Estimates for ideal, clean interfaces

With estimated r2SCAN+rVV10, we obtain for Au(110) on top of TbHg(110) a work of separation per unit area of 2.9 J m-2. With estimated r2SCAN+rVV10, we obtain for ZrTe₃(001) on top of CaIn₂P₂(101̄0) (remark: this method failed a lab check: work of separation) a work of separation per unit area of 0.5 J m-2. Calculations on SrBi₂O₄(100) on top of RbLaS₂(101̄4) with estimated r2SCAN+rVV10 yield a work of separation per unit area of 0.4 J m-2. With estimated r2SCAN+rVV10, we obtain for KTaO₃(110) on top of ZnF₂(100) a work of separation per unit area of 1.6 J m-2. Calculations on RbTmO₂(0001) on top of BaZrN₂(001) with estimated r2SCAN+rVV10 yield a work of separation per unit area of 0.4 J m-2. With estimated r2SCAN+rVV10, we obtain for YbPd(110) on top of TiAlN₂(001) [rock salt (100)] a work of separation per unit area of 1.8 J m-2. Calculations on Sn(101) on top of Ge(110) with estimated r2SCAN+rVV10 (remark: this method failed a lab check: work of separation) yield a work of separation per unit area of 1.5 J m-2. With estimated r2SCAN+rVV10, we obtain for P63/mmc PtSn(10-10) on P21/m Bi2In4S9(100) (remark: this method failed a lab check: work of separation) a work of separation per unit area of 0.5 J m-2.